Surrogate-model predictions

Compound	Theory	Remark	Work of separation [J/m²]
zircon-type NbBO<sub>4</sub>(110) on a monoclinic Ta<sub>2</sub>O<sub>5</sub>(110) substrate	surrogate r2SCAN+rVV10	-	0.75
tetragonal Cu<sub>2</sub>HgGeS<sub>4</sub>(110) on a tetragonal CuAlS<sub>2</sub>(110) substrate	surrogate r2SCAN+rVV10	-	1.08
hexagonal InN(10-10) on an orthorhombic MoO<sub>3</sub>(100) substrate	surrogate r2SCAN+rVV10	-	0.54
tetragonal CoPt(101) on a tetragonal BaS<sub>3</sub>(101) substrate	surrogate r2SCAN+rVV10	this method failed a lab check: work of separation	1.4
orthorhombic Si<sub>2</sub>CN<sub>4</sub>(100) on a cubic CsHgF<sub>3</sub>(100) substrate	surrogate r2SCAN+rVV10	-	1.88
W(110) on MgTiO3(10−14) (ilmenite structure)	surrogate r2SCAN+rVV10	this method failed a lab check: a work of adhesion's change between two substrates	1.56
fcc Au(100) on a tetragonal Ti<sub>4</sub>O<sub>5</sub>(101) substrate	surrogate r2SCAN+rVV10	-	3.11
orthorhombic InOF(011) on an orthorhombic RuSb<sub>2</sub>(101) substrate	surrogate r2SCAN+rVV10	-	1.23
cubic ScSe(100) on a matlockite-type PbBrF(001) substrate	surrogate r2SCAN+rVV10	this method failed a lab check: work of separation	0.32
hexagonal MnAs(10-10) on a tetragonal Cu<sub>2</sub>CdSnS<sub>4</sub>(001) substrate	surrogate r2SCAN+rVV10	this method failed a lab check: work of separation	0.63
tetragonal Sn(101) on a D03 Fe<sub>3</sub>Al(110) substrate	surrogate r2SCAN+rVV10	-	2.43
B2 ErMg(100) on a tetragonal Sr<sub>2</sub>ZnN<sub>2</sub>(001) substrate	surrogate r2SCAN+rVV10	this method failed a lab check: work of separation	2.28